Surrogate-model predictions for materials that may not exist.

| crystal | space group | functional | CIELAB lightness L* |
|---|---|---|---|
| MgAl2 | I4/mcm, no. 140 | ML-r2SCAN meta-GGA | 95.2 |
| Hf2SrSb | R3m, no. 160 | ML-r2SCAN meta-GGA | 71.7 |